Rough figures, taken from calculations and perturbed at random

crystal; space group; system; method; remark; result
HfO2; Pca21; Nb migration by the vacancy mechanism, polar orthorhombic, on Hf's site, paired with a vacancy of Hf, charge -3; approximate r2SCAN; The r2SCAN search in the smaller supercell gave a path whose top lies 0.3 eV above this path's highest saddle in that same cell; migration barrier (along [0 0 1]) 2.77 eV
hexagonal GaN; -; F substitutional on N paired with a Ga vacancy defect (FN–VGa); approximate HSE06; -; transition level above valence band (+2/+1) 0.48 eV
hexagonal GeO2; -; Al substitutional on Ge paired with a P substitutional on Ge (AlGe–PGe); approximate HSE06; -; binding energy (positive if they attract) (Al_Ge(-1) + P_Ge(+1) → Al_Ge–P_Ge(0)) 0.79 eV
monoclinic O2Zr; -; B_{i} migration, charge state +3; approximate r2SCAN; -; migration barrier (along [0 0 1]) 0.54 eV
zinc-blende AlAs; F-43m; Al vacancy; approximate HSE06; v_Al can rearrange into a lower defect; transition level below conduction band (-2/-3) 1.02 eV
α-quartz O2Si; -; C substitutional on O paired with a Ge substitutional on Si (CO–GeSi); approximate HSE06; "C_O–Ge_Si(+2) has rearranged away from the named sites; C_O–Ge_Si can rearrange into a lower defect"; binding energy (positive if they attract) (C_O(+2) + Ge_Si(0) → C_O–Ge_Si(+2)) 2.32 eV
fcc Au; -; C_{i} migration; approximate r2SCAN; -; migration barrier (in all three dimensions) 0.55 eV
4H-CSi; -; As substitutional on Si paired with a B substitutional on C (AsSi–BC); approximate HSE06; -; binding energy (positive if they attract) (between neutral defects) 3.77 eV
diamond cubic Si; -; substitutional Zn paired with interstitial Si (Zn_{Si}–Si_{i}); approximate HSE06; "Zn_Si–Si_i(+1) has rearranged away from the named sites; Zn_Si–Si_i(0) has rearranged away from the named sites"; transition level above valence band (+1/0) 0.45 eV
WC-type NTa; -; C_{i} migration; approximate r2SCAN; -; migration barrier (in all three dimensions) 2.49 eV
2H-MoS2; P63/mmc, no. 194; F substitutional on S paired with a Mo vacancy defect (FS–VMo); approximate HSE06; -; transition level above valence band (0/-1) 0.09 eV
bcc Ta; -; migration of the In_{Ta}–Vac_{Ta} pair; approximate r2SCAN; -; migration barrier (in all three dimensions) 1.14 eV
theta-Al2O3; C2/m, no. 12; Ga substitutional on Al paired with a N substitutional on O (GaAl–NO); approximate HSE06; -; binding energy (positive if they attract) (Ga_Al(0) + N_O(-1) → Ga_Al–N_O(-1)) 0.03 eV
SnO; P4/nmm; N migration by the vacancy mechanism, tetragonal, on O's site, paired with a vacancy of O, charge +1; approximate HSE06; -; migration barrier (within the (0 0 1) plane) 1.17 eV
GaInO4Zn; P2/m, no. 10; Li substitutional on Zn paired with a Li substitutional on Zn (LiZn–LiZn), an ordered alloy; approximate HSE06; "the host may rearrange around Li_Zn–Li_Zn(+1); a lower state of Li_Zn–Li_Zn(+1) may be missing; the host may rearrange around Li_Zn–Li_Zn(0)"; transition level above valence band (+1/0) 0.94 eV
wurtzite AlN; P63mc, no. 186; Be substitutional on Al paired with a Mg substitutional on Al (BeAl–MgAl); approximate HSE06; -; binding energy (positive if they attract) (Fermi level at the valence band's top) 0.49 eV
zinc-blende CdTe; -; H_{i} migration, charge state +1; approximate r2SCAN; -; migration barrier (in all three dimensions) 0.51 eV
rhombohedral AlLaO3; -; Hf_{i} migration, charge state +4; approximate HSE06; In r2SCAN a form with the displaced host atom further from the guest, or the host further rearranged, lies up to 0.5 eV below the lowest compact form; migration barrier (in all three dimensions) 3.14 eV
HfZrO4; Pc; N migration by the interstitial mechanism, ordered ferroelectric, charge -3; approximate HSE06; -; migration barrier (along [1 0 0]) 1.15 eV
rutile O2Sn; -; migration of the Y_{Sn}–Vac_{Sn} pair, charge state -5; approximate r2SCAN; "r2SCAN's barrier changed by -0.40 eV from the smaller supercell to the larger, so it may not be converged in the cell's size; The guest and the vacancy have formal charges of one sign, so they may repel, and be kept together only by the definition"; migration barrier (in all three dimensions) 2.07 eV
rock-salt MgO; -; F substitutional on O paired with a Mg vacancy defect (FO–VMg); approximate HSE06; -; transition level above valence band (+1/0) 0.2 eV
zinc-blende TeZn; -; S_{i} migration, charge state -2; approximate r2SCAN; -; migration barrier (in all three dimensions) 0.89 eV
monoclinic Ga2O3; -; Al substitutional on Ga paired with a Li substitutional on Ga (AlGa–LiGa); approximate HSE06; -; binding energy (positive if they attract) (between neutral defects) -0.08 eV
tetragonal O3SrTi; -; Ag_{i} migration, charge state +2, unpaired electrons: 1; approximate r2SCAN; -; migration barrier (in all three dimensions) 2.44 eV
hexagonal BN; -; C substitutional on N paired with a B vacancy defect (CN–VB); approximate HSE06; "C_N–v_B(0) can rearrange into a lower defect; C_N–v_B can rearrange into a lower defect; v_B can rearrange into a lower defect"; binding energy (positive if they attract) (between neutral defects) 2.19 eV
β-N4Si3; -; migration of the O_{N}–Vac_{N} pair, charge state +2; approximate r2SCAN; At the highest saddle the closed shell isn't the lowest electronic state; migration barrier (along [0 0 1]) 5.26 eV
cubic O3Y2; -; Cl substitutional on O (ClO); approximate HSE06; -; transition level above valence band (0/-1) 5.25 eV